Properties predicted by machine learning for materials that may not exist (not calculations).

1. strontium yttrium titanium oxide Sr6Y2Ti4O17 (space group P6_3/mmc): ML-HSE06 hybrid DFT predicted Eg 4.09 eV
2. MnC2S6 (space group C2): ML-r2SCAN+rVV10 and HSE06 total (electronic + ionic) dielectric constant 9.6